{"compound": "monoclinic Fe2CoNi", "space_group": "#10", "method": "ML-r2SCAN", "ω_p [eV]": 6.64}
{"compound": "cubic Mg6Rh7Al16", "space_group": "#225", "method": "ML-r2SCAN", "ω_p [eV]": 2.92}
{"compound": "Y5SbTe4", "space_group": "I4/m", "method": "ML-r2SCAN+rVV10", "ω_p [eV]": 4.87}
{"compound": "Y24P8Rh4Se3S9", "space_group": "P2", "method": "ML-r2SCAN", "ω_p [eV]": 2.00}
{"compound": "tetragonal NiTe2Se", "space_group": "#87", "method": "ML-r2SCAN+rVV10", "ω_p [eV]": 3.59}
{"compound": "orthorhombic Mg3Au3Ga8", "space_group": "#31", "method": "ML-r2SCAN", "ω_p [eV]": 4.79}
{"compound": "HfCrSn2", "space_group": "Cmmm", "method": "ML-r2SCAN", "ω_p [eV]": 3.23}
{"compound": "tetragonal SrV2Sc2", "space_group": "#139", "method": "ML-r2SCAN", "ω_p [eV]": 2.21}
{"compound": "tetragonal Hf2YRh", "space_group": "#123", "method": "ML-r2SCAN", "ω_p [eV]": 3.85}
{"compound": "Sr7Mg", "space_group": "Fm-3m", "method": "ML-r2SCAN", "ω_p [eV]": 2.69}
{"compound": "ZrV3SnGe3Rh4", "space_group": "F-43m", "method": "ML-r2SCAN", "ω_p [eV]": 1.49}
{"compound": "monoclinic MgCo8In2", "space_group": "#12", "method": "ML-r2SCAN", "ω_p [eV]": 4.85}
{"compound": "monoclinic Zr2CuZn2", "space_group": "#12", "method": "ML-r2SCAN", "ω_p [eV]": 3.01}
{"compound": "VFeNi2", "space_group": "P4/mmm", "method": "ML-r2SCAN", "ω_p [eV]": 3.65}
{"compound": "cubic Ca4La8In3Sn9Pt16", "space_group": "#216", "method": "ML-r2SCAN", "ω_p [eV]": 2.08}
{"compound": "trigonal Ta2CAl2", "space_group": "#164", "method": "ML-r2SCAN+rVV10", "ω_p [eV]": 4.56}